Ga2H5C7N9 in P63 by ML-r2SCAN => mean lattice thermal conductivity with one isotope of each element at 300 K by the Boltzmann equation in r2SCAN 1.27 W/(m K)
cubic ScB12(100)/hexagonal BN(0001) by ML-r2SCAN+rVV10 with HSE06 band edges (remark: this method failed a lab check) => electron barrier 2.88 eV